GdRbS$_2$ [No. 59] | ML-r2SCAN+rVV10 | minimum lattice thermal conductivity: 0.534 W/(m K)
Pd$_5$Sn [No. 123] | ML-r2SCAN (remark: probably metallic, and in good metals electrons carry most of the heat) | minimum lattice thermal conductivity: 0.761 W/(m K)
C6H15IP2O4 [P21] | ML-r2SCAN+rVV10 | minimum lattice thermal conductivity: 0.668 W/(m K)
TaNbBRh [P4mm] | ML-r2SCAN (remark: probably metallic, and in good metals electrons carry most of the heat) | minimum lattice thermal conductivity: 1.09 W/(m K)
PdMoSnTi$_4$ [No. 123] | ML-r2SCAN (remark: probably metallic, and in good metals electrons carry most of the heat) | minimum lattice thermal conductivity: 0.89 W/(m K)
Y4Cu3Ag9Cl24 [P21/c] | ML-r2SCAN+rVV10 | minimum lattice thermal conductivity: 0.440 W/(m K)
Ru$_5$Ti$_4$Zr [No. 123] | ML-r2SCAN (remark: probably metallic, and in good metals electrons carry most of the heat) | minimum lattice thermal conductivity: 1.25 W/(m K)
MoGaY$_4$C$_2$ [No. 187] | ML-r2SCAN (remark: probably metallic, and in good metals electrons carry most of the heat) | minimum lattice thermal conductivity: 0.784 W/(m K)
cadmium zirconate [No. 148] | ML-r2SCAN | minimum lattice thermal conductivity: 1.15 W/(m K)
Li$_7$NO$_6$ [No. 146] | ML-r2SCAN | minimum lattice thermal conductivity: 2.27 W/(m K)
WTaB [No. 69] | ML-r2SCAN (remark: probably metallic, and in good metals electrons carry most of the heat) | minimum lattice thermal conductivity: 1.29 W/(m K)
PtSrF$_6$ [No. 163] | ML-r2SCAN | minimum lattice thermal conductivity: 0.472 W/(m K)